formula & functional & remark & work of separation [J/m²] \\
\hline
ZnGa$_{2}$O$_{4}$(110) on CaF$_{2}$(111), fit 2 & ML-r2SCAN+rVV10 & this method failed a lab check & 0.88 \\
CuGaO$_{2}$(11$\bar{2}$0) on Sr$_{3}$As$_{4}$(010) & ML-r2SCAN+rVV10 & this method failed a lab check & 1.14 \\
RuSe$_{2}$(100) on GaAs(110) & ML-r2SCAN+rVV10 & this method failed a lab check & 1.07 \\
SrNbO$_{3}$(010) on Cu(110), fit 4 & ML-r2SCAN+rVV10 & this method failed a lab check & 1.95 \\
MnAl(201) on V$_{2}$GaC(0001) & ML-r2SCAN+rVV10 & this method failed a lab check & 4.22 \\
Ca$_{5}$P$_{3}$O$_{12}$F(10$\bar{1}$1) on Ba$_{2}$ZnBi$_{2}$(011) & ML-r2SCAN+rVV10 & this method failed a lab check & 0.80 \\
Fm-3m GeTe(110) on P63/mmc CuScO2(11-20) & ML-r2SCAN+rVV10 & this method failed a lab check & 0.74 \\
R-3m RbDyS2(0001) on P4/nmm PaAs2(001) & ML-r2SCAN+rVV10 & this method failed a lab check & 0.30 \\
Fe(110) on Ti$_{2}$O$_{3}$(0001) & ML-r2SCAN+rVV10 & this method failed a lab check & 2.62 \\
ZrTe$_{2}$(0001) on ZrSiS(001) & ML-r2SCAN+rVV10 & this method failed a lab check & 0.34 \\
Cu$_{2}$CdSiSe$_{4}$(010) on GaSe(0001) (P6$_{3}$/mmc) & ML-r2SCAN+rVV10 & this method failed a lab check & 0.25 \\
ErAs(100) on K$_{2}$MgH$_{4}$(001) & ML-r2SCAN+rVV10 & this method failed a lab check & 0.47 \\